In6Se7 [P21/m], F_Se center / ML-HSE06 (remark: further charges may be stable) / transition level ε(0/+) measured from the VBM 0.30 eV
Zn8Sn15SiO40 [Pc] / ML-r2SCAN / average lattice thermal conductivity κL at 300 K without isotope scattering (Boltzmann transport equation, r2SCAN) 7.4 W/mK
RbCdBr3(010) surface [Pma2], from the bulk band edges / ML-HSE06 / ionization energy 7.13 eV
Y8GeSb5 [I-4], (301) surface / ML-r2SCAN+rVV10 / surface energy per unit area 1.14 J m-2
Hf [P63/mmc], zirconium dissolved at low concentration / ML-r2SCAN / enthalpy of solution from the pure element 0.12 eV
Bi2WO6 [Aea2] / ML-r2SCAN+U and HSE06 / total (electronic + ionic) dielectric constant 46.6
Al3Cr3Os4W2O24 [C2/m] / ML-r2SCAN+U and HSE06 / optical permittivity ε_opt 6.90
amorphous SiO2/HfO2 with an oxide layer of 50% Ce and 50% P / ML-r2SCAN (remark: a learned potential made the glass; this method failed a lab check; the HfO2 is largely crystalline) / change in threshold voltage -0.584 V
Na3PdGa3O8 [R-3m] / ML-r2SCAN / modulus of rigidity (G) 70 GPa
Tl2GeTe3 [P-1], carriers: electrons / ML-HSE06 with spin-orbit coupling where it matters, over all directions / electron effective mass m* 0.41 mₑ
In0.0625Al0.9375As0.0625P0.9375/GaAsP (50% P) heterostructure, (110) orientation, at the in-plane lattice constant of InP / ML-HSE06 + SOC (remark: this method failed a lab check) / ΔEv (In0.0625Al0.9375As0.0625P0.9375 relative to GaAs0.5P0.5) -0.62 eV
PdAlPaO6 [P312] / ML-DD-RSH-CAM with spin-orbit coupling / predicted band-gap energy 3.92 eV
monolayer ZrS2 on Ag(100) / ML-r2SCAN+rVV10 with HSE06 band edges (remark: this method failed a lab check) / electron Schottky barrier 0.31 eV
tin(100)/germanium dioxide (110) (rutile structure) / ML-r2SCAN+rVV10 with HSE06 band edges / electron Schottky barrier 0.53 eV
CsLu3Zr4N8 [R-3m] / ML-r2SCAN+rVV10 / compression modulus 179 GPa
BiSiS [P21/c], temperature: 300 / ML-r2SCAN+rVV10 / average lattice thermal conductivity κL at 300 K without isotope scattering (Boltzmann transport equation, r2SCAN) 2.87 W/mK
LaCuO2(01-12)/zinc fluoride (100) heterojunction / ML-r2SCAN+rVV10 with HSE06 band edges / ΔEv (LaCuO2 relative to ZnF2) 3.46 eV
a-S-Sb-Ga (16 at.% Sb and 7 at.% Ga, balance S) / ML-HSE06 (remark: a learned potential made the glass) / predicted energy gap excluding band tails 1.98 eV
amorphous Ge37Se36Te27 / ML-r2SCAN (remark: a learned potential made the glass) / zero-frequency dielectric constant 16.0
amorphous bismuth zirconium titanium oxide (Bi0.48Zr0.44Ti0.08O1.76) / ML-r2SCAN+rVV10 (remark: a learned potential made the glass) / formation energy -2.60 eV per atom
K2PtS2 [Immm] / ML-r2SCAN+rVV10 (remark: without LO-TO splitting) / top zone-centre optical mode 335 cm^-1
Y36W5SeO72 [P-1] / ML-r2SCAN+D4 / modulus of rigidity (G) 72 GPa
LiCa2Mg3(20-21) surface [P63/mmc] / an ML model of the study of adsorption in HSE06+D4 (starting from r2SCAN's structures) / adsorption energy E_ads of OH calculated using HSE06 with the D4 dispersion correction -2.37 eV
ZrCdAl2As4 [I-4] / ML-r2SCAN / ε_elec from r2SCAN 10.2
Tl2Cu2VTe4(40-3) surface [C2/m] / ML-r2SCAN / surface energy per unit area 0.22 J m-2
Na6WN4 [P21/m] / ML-r2SCAN / hole eff. mass 6.6 mₑ
Hg0.1875Cd0.25Mg0.5625Te/MgSTe (75% Te) heterostructure, (001) orientation, at the in-plane lattice constant of InP / ML-HSE06 + SOC (remark: this method failed a lab check) / ΔEv (Hg0.1875Cd0.25Mg0.5625Te relative to MgS0.25Te0.75) 0.54 eV
amorphous silicon zirconium lead oxide (Si0.56Zr0.32Pb0.12O1.88) / ML-r2SCAN+rVV10 (remark: a learned potential made the glass) / Young modulus 69 GPa
amorphous SiO2/HfO2 with a mixed-oxide dipole layer (75% Gd, 25% Ce) / ML-r2SCAN (remark: a learned potential made the glass; this method failed a lab check; the HfO2 is largely crystalline) / change in threshold voltage -0.478 V
Cs2KScAs2(141) surface [Ibam], from the bulk band edges / ML-r2SCAN+rVV10 / ionization energy 2.26 eV
Rb2Sc2ZrTe6 [C2/m] / ML-HSE06 / predicted band-gap energy 1.08 eV
C8H6ClNO2 [P212121] / ML-r2SCAN and r2SCAN+rVV10 / total (electronic + ionic) dielectric constant 4.02